Surrogate-model predictions

* ZnPdF6 (0001) [R-3] on a Rb2Se (111) [Fm-3m] substrate: ML-estimated r²SCAN+rVV10 interfacial work of separation 1.06 J m-2
* PtSe2 (0001) [P-3m1] on a 4H SiC (0001)B substrate: ML-estimated r²SCAN+rVV10 (remark: this method failed a lab check: work of separation) interfacial work of separation 0.77 J m-2
* ZrAl3 (001) [I4/mmm] on a Ba2HfS4 (001) [I4/mmm] substrate: ML-estimated r²SCAN+rVV10 (remark: this method failed a lab check: work of separation) interfacial work of separation 0.74 J m-2
* NiAl(110) on B-ended MgB2(10−14) (aluminium diboride structure): ML-estimated r²SCAN+rVV10 (remark: this method has passed no lab check, and failed one on pairs that react) interfacial work of separation 2.16 J m-2
* CoAl (110) [Pm-3m] on a MgWO4 (010) [P2/c] substrate: ML-estimated r²SCAN+rVV10 (remark: this method failed a lab check: work of separation) interfacial work of separation 0.81 J m-2
* NiGe (101) [Pnma] on a RbPrSe2 (0001) [R-3m] substrate: ML-estimated r²SCAN+rVV10 (remark: this method failed a lab check: work of separation) interfacial work of separation 0.48 J m-2
* ZrTe5 (010) [Cmcm] on a TiSi2 (021) [Cmcm] substrate: ML-estimated r²SCAN+rVV10 interfacial work of separation 0.61 J m-2
* Co2FeAl (111) [Fm-3m] on a BaZrN2 (001) [P4/nmm] substrate: ML-estimated r²SCAN+rVV10 (remark: this method failed a lab check: work of separation) interfacial work of separation 1.02 J m-2